A fitted model's guesses for possibly hypothetical materials (not first-principles results):

Calculations on Ra2SrCa2Ge2N6 [C2/c, #15] with ML-r²SCANh yield a predicted band gap Eg of 2.6 eV.
Calculations on Ni4Cu2GePd [P4/mmm] with ML-r²SCAN yield a predicted band gap Eg of 0.0 eV.
With ML-r²SCAN, we obtain for SiCrMnIr [F-43m, #216] a predicted band gap Eg of 0.0 eV.
With ML-r²SCAN+rVV10, we obtain for Pr2Ho3Se6 [C2/m] (remark: 4f levels left out) a predicted band gap Eg of 0.0 eV.
With ML-r²SCAN, we obtain for Mg3Ag2Al [P4/mmm] a predicted band gap Eg of 0.0 eV.
With ML-r²SCAN, we obtain for CaSi2Ge [Cmcm, #63] a predicted band gap Eg of 0.0 eV.
With ML-r²SCAN, we obtain for ScCoCu [P-43m, #215] a predicted band gap Eg of 0.0 eV.
With ML-r²SCAN+rVV10, we obtain for Tl2W3Po3Se3S3 [P-6, #174] a predicted band gap Eg of 0.6 eV.
With ML-r²SCAN, we obtain for NaSn2(PO4)3 [R-3c, #167] a predicted band gap Eg of 4.1 eV.
Calculations on CaGdPd2As2 [P63/mmc] with ML-r²SCAN yield a predicted band gap Eg of 0.0 eV.
With ML-r²SCAN, we obtain for YMn6As4 [P-6m2, #187] a predicted band gap Eg of 0.0 eV.
Calculations on Zn4Ni2Pd6Pt2Rh [F-43m, #216] with ML-r²SCAN yield a predicted band gap Eg of 0.0 eV.
With ML-r²SCAN+rVV10, we obtain for Ge(IO3)4 [P-1, #2] a predicted band gap Eg of 3.5 eV.
With ML-r²SCAN, we obtain for Pt2MoS4 [C2/m, #12] a predicted band gap Eg of 0.0 eV.
With ML-r²SCAN, we obtain for Tl2InGaAgF8 [P21, #4] a predicted band gap Eg of 1.7 eV.
With ML-r²SCAN+rVV10, we obtain for Al3Cd2Si12P7 [C2/c, #15] a predicted band gap Eg of 0.7 eV.